Estimated by a model fitted to DFT

* t-HfO2(100)/Cs2O(0001) stack: ML-estimated r²SCAN+rVV10 interface separation energy 0.39 J m-2
* Ta2C(0001)/Li(110) stack: ML-estimated r²SCAN+rVV10 interface separation energy 2.36 J m-2
* Ir(111)/BiOCl(001) (matlockite structure): ML-estimated r²SCAN+rVV10 (remark: this method failed a lab check: a work of adhesion's change between two substrates) work of interfacial separation per unit area 0.43 J m-2
* TaN(10-10) (P-62m)/CuAl2(101) stack: ML-estimated r²SCAN+rVV10 interface separation energy 3.12 J m-2
* Pm-3m BaMoO3(100) on P6/mmm YSi2(11-20): ML-estimated r²SCAN+rVV10 interface separation energy 2.16 J m-2
* RbO(011)/CaPtO3(001) stack: ML-estimated r²SCAN+rVV10 interface separation energy 0.81 J m-2
* Cd(0001)/GaN(11−20) (wurtzite structure): ML-estimated r²SCAN+rVV10 (remark: this method failed its lab check) work of interfacial separation per unit area 1.03 J m-2
* Ru2Si(010)/Ca2Nb2O7(110) stack: ML-estimated r²SCAN+rVV10 (remark: this method failed a lab check: work of separation) interface separation energy 1.01 J m-2
* NbPd3(001)/Cs(100) stack: ML-estimated r²SCAN+rVV10 interface separation energy 1.31 J m-2
* Fddd BaAu2P4(001) on P-4m2 CdZnTe2(100) [zincblende (110)]: ML-estimated r²SCAN+rVV10 interface separation energy 0.63 J m-2
* YCu5(10-10)/Ta6S(100) stack: ML-estimated r²SCAN+rVV10 interface separation energy 2.96 J m-2
* Cmcm HfTe5(010) on P43212 Cu2S(102): ML-estimated r²SCAN+rVV10 (remark: this method failed a lab check: work of separation) interface separation energy 0.44 J m-2